Surrogate-model predictions

Calculations on a vacancy–vacancy defect pair (V_N–V_N) in alpha-GaN with estimated DFT-HSE06 (remark: shallow levels aren't counted) yield a (0/+1) level relative to the valence band maximum of 2.48 eV. Calculations on a Si–P defect pair (Si_Hf–P_Hf) in Hf1 O4 Zr1 [Pc] (ordered arrangement of the alloy atoms) with ML-DFT-HSE06 (remark: shallow levels aren't counted) yield a (+1/+2) level relative to the valence band maximum of 0.84 eV. Calculations on a K–C defect pair (K_i–C_Al) in corundum (Al2O3) with ML-predicted DFT-HSE06 (remark: shallow levels aren't counted) yield a (−4/−2) level relative to the valence band maximum of 6.94 eV. Calculations on a Ga–La defect pair (Ga_i–La_Ga) in β-Ga2O3 with ML-estimated DFT-HSE06 (remark: shallow levels aren't counted) yield a (+1/+3) level relative to the valence band maximum of 3.62 eV. Calculations on a Co–vacancy defect pair (Co_i–V_C) in cubic diamond (C) with ML-predicted DFT-HSE06 (remark: shallow levels aren't counted) yield a (−1/0) level relative to the valence band maximum of 2.47 eV. With surrogate DFT-HSE06, we obtain for Br on O's site next to Nb on Zn's site in InGaZnO4 [P2/m] (an ordered alloy) (remark: shallow levels aren't counted) a (+3/+4) level relative to the valence band maximum of 1.81 eV. With ML-estimated DFT-HSE06, we obtain for a pair made of the vanadium interstitial and the Cu interstitial in diamond cubic Si [Fd-3m] (remark: shallow levels aren't counted) a (+1/+2) level relative to the valence band maximum of 0.48 eV. With ML-estimated DFT-HSE06, we obtain for an In–F defect pair (In_i–F_O) in c-In2O3 (remark: shallow levels aren't counted) a (+2/+4) level relative to the valence band maximum of 1.99 eV. With ML-predicted DFT-HSE06, we obtain for N on O's site next to Zn on Si's site in Si2N2O [Cmc21] (remark: shallow levels aren't counted) a (0/+1) level relative to the valence band maximum of 1.17 eV. Calculations on a Na–Cl defect pair (Na_Sn–Cl_O) in rutile SnO2 [P42/mnm] with ML-predicted DFT-HSE06 (remark: shallow levels aren't counted) yield a (−2/−1) level relative to the valence band maximum of 1.61 eV. Calculations on a Sc–Nb defect pair (Sc_Hf–Nb_Hf) in ferroelectric orthorhombic HfO2 with surrogate DFT-HSE06 (remark: shallow levels aren't counted) yield a (−3/−2) level relative to the valence band maximum of 5.73 eV. With ML-predicted DFT-HSE06, we obtain for a Si–Ge defect pair (Si_Hf–Ge_Si) in Hf1 O4 Si1 [I41/amd] (remark: shallow levels aren't counted) a (+1/+2) level relative to the valence band maximum of 0.32 eV. With surrogate DFT-HSE06, we obtain for a Co–Cd defect pair (Co_i–Cd_B) in c-BN (remark: shallow levels aren't counted) a (−2/−1) level relative to the valence band maximum of 5.7 eV. With ML-predicted DFT-HSE06, we obtain for a Ti–C defect pair (Ti_La–C_La) in A-La2O3 (remark: shallow levels aren't counted) a (+3/+4) level relative to the valence band maximum of 0.44 eV. Calculations on a N–Ag defect pair (N_O–Ag_Zr) in monoclinic ZrO2 [P21/c] with surrogate DFT-HSE06 (remark: shallow levels aren't counted) yield a (+3/+4) level relative to the valence band maximum of 0.88 eV. Calculations on a P–Ca defect pair (P_Mg–Ca_Mg) in periclase (MgO) with ML-estimated DFT-HSE06 (remark: shallow levels aren't counted) yield a (−3/−2) level relative to the valence band maximum of 6.4 eV. Calculations on a Sn–Sn defect pair (Sn_B–Sn_B) in c-BAs with ML-DFT-HSE06 (remark: shallow levels aren't counted) yield a (+1/+2) level relative to the valence band maximum of 1.72 eV. With ML-DFT-HSE06, we obtain for a W–O defect pair (W_La–O_Al) in rhombohedral LaAlO3 (remark: shallow levels aren't counted) a (+3/+4) level relative to the valence band maximum of 2.17 eV. With ML-estimated DFT-HSE06, we obtain for a Zn–Nb defect pair (Zn_Sr–Nb_Sr) in tetragonal SrTiO3 (remark: shallow levels aren't counted) a (+1/+2) level relative to the valence band maximum of 2.83 eV. Calculations on a Cu–Br defect pair (Cu_i–Br_O) in anatase (TiO2) with ML-estimated DFT-HSE06 (remark: shallow levels aren't counted) yield a (+3/+5) level relative to the valence band maximum of 0.83 eV. With ML-DFT-HSE06, we obtain for a Cd–B defect pair (Cd_Si–B_Si) in beta-Si3N4 (remark: shallow levels aren't counted) a (−1/0) level relative to the valence band maximum of 0.78 eV. With ML-estimated DFT-HSE06, we obtain for an In–Ge defect pair (In_Zn–Ge_Zn) in zincite (ZnO) (remark: shallow levels aren't counted) a (+2/+3) level relative to the valence band maximum of 1.89 eV. Calculations on a S–W defect pair (S_i–W_S) in 2H-WS2 [P63/mmc] with surrogate DFT-HSE06 (remark: shallow levels aren't counted) yield a (−1/0) level relative to the valence band maximum of 1.02 eV. Calculations on a Sr–Fe defect pair (Sr_Mo–Fe_Mo) in 2H-MoS2 with surrogate DFT-HSE06 (remark: shallow levels aren't counted) yield a (−2/−1) level relative to the valence band maximum of 0.79 eV. Calculations on a Li–F defect pair (Li_i–F_As) in zinc-blende GaAs [F-43m] with ML-predicted DFT-HSE06 (remark: shallow levels aren't counted) yield a (−1/+1) level relative to the valence band maximum of 0.88 eV. With estimated DFT-HSE06, we obtain for a Sc–O defect pair (Sc_C–O_Si) in 4H-SiC (remark: shallow levels aren't counted) a (0/+1) level relative to the valence band maximum of 1.29 eV. Calculations on a F–Be defect pair (F_i–Be_W) in 2H-WSe2 with ML-DFT-HSE06 (remark: shallow levels aren't counted) yield a (−1/0) level relative to the valence band maximum of 0.15 eV. Calculations on a Cr–Ca defect pair (Cr_i–Ca_Al) in wurtzite AlN with surrogate DFT-HSE06 (remark: shallow levels aren't counted) yield a (−1/0) level relative to the valence band maximum of 4.44 eV.